Compound, Space group, System, Functional, Remark, Result
AgAuDyIn4N, "I4/mmm, no. 139", -, ML-r2SCAN+rVV10, -, G 36 GPa
B4SV, "P6/mmm, no. 191", -, ML-r²SCAN, -, bulk resistivity at room temperature 21 micro-ohm cm
Li2Zn8CdW3O16, C2/c, -, ML-r²SCAN, -, electron band mass 0.8 mₑ
La14LuN13Nb2P2, "R-3m, no. 166", -, ML-r²SCAN, -, E_form -1.5 eV/atom
Al3Si2, "Pmma, no. 51", (100) face, ML-LDA, -, WF 4.5 eV
NiAl (110) bonded to Y2SiO5 (−111), -, -, ML-r2SCAN+rVV10 with HSE06 band edges, -, electron Schottky barrier 2.7 eV
C10H8Cl4S6Pb, C2/c, N on S's site, ML-HSE06, further charges may be stable, ε(+1/0) − Ev 0.1 eV
"film of Ag3Sn (100) [Pmmn] on Ge (111) [Fd-3m], lattice match 2", -, -, ML-r2SCAN+rVV10, this method failed a lab check, work of separation per unit area 1.6 J/m2
Au2CoZn5, "I4/mmm, no. 139", -, ML-r²SCAN, -, E_form -0.1 eV/atom
amorphous Sb56Al44 oxide, -, -, ML-r²SCAN, a learned potential made the glass, formation energy -2.3 eV/atom
BaIn2RbTe8TlZn2, "P222, no. 16", temperature: 300, ML-r²SCAN, -, "isotopically pure average lattice thermal conductivity at 300 K (r2SCAN, BTE) 0.5 W/m-K"
amorphous Nb79La16Ta5 oxide, -, -, ML-r2SCAN+rVV10, a learned potential made the glass, formation energy -3.0 eV/atom
BBeNO, "R3m, no. 160", titanium substituting for beryllium (Ti_Be), ML-r²SCAN, further charges may be stable, ε(+1/0) − Ev 4.0 eV
O5PdSe2, "C2/c, no. 15", boron substituting for oxygen (B_O), ML-HSE06, further charges may be stable, ε(0/−1) − Ev 1.9 eV
AlCu4Fe3, "P4/mmm, no. 123", -, ML-PBEsol, -, bulk resistivity at room temperature 8 micro-ohm cm
Zn0.375Mg0.625Se/Cd0.3125Mg0.6875S0.125Se0.875 grown on InP(001), -, -, ML-HSE06 with spin–orbit coupling, this method failed a lab check, valence band offset Ev(Zn0.375Mg0.625Se) − Ev(Cd0.3125Mg0.6875S0.125Se0.875) 0.1 eV